# Properties predicted by machine learning for materials that may not exist (not first-principles results)

With ML-r2SCAN, we obtain for triclinic Tl$_{4}$Al$_{2}$Lu$_{4}$Po$_{4}$O$_{23}$ (space group P$\bar{1}$) an estimated band gap of 1.56 eV.
With ML-r²SCAN+U, we obtain for EuNiPd3 (space group Pnma) an estimated band gap of 0.00 eV.
With ML-r2SCAN, we obtain for tetragonal Sm$_{2}$RuNiSr (space group I$\bar{4}$m2) (remark: 4f levels left out) an estimated band gap of 0.00 eV.
With ML-r2SCAN, we obtain for monoclinic Ir$_{7}$Sc$_{3}$P$_{4}$ (space group C2/m) an estimated band gap of 0.00 eV.
Calculations on triclinic Ta$_{7}$AuBiIn$_{7}$O$_{32}$ (space group P1) with ML-r²SCANh yield an estimated band gap of 2.19 eV.
With ML-r²SCAN+U+rVV10, we obtain for MgNi2O3 (space group P-62m) an estimated band gap of 3.44 eV.
Calculations on triclinic Ti$_{3}$Tl$_{2}$K$_{2}$Te$_{6}$ (space group P$\bar{1}$) with ML-r2SCAN yield an estimated band gap of 0.34 eV.
With ML-r²SCAN+rVV10, we obtain for trigonal ZnPd$_{3}$Sc$_{2}$Sb$_{3}$ (space group P3m1) an estimated band gap of 0.00 eV.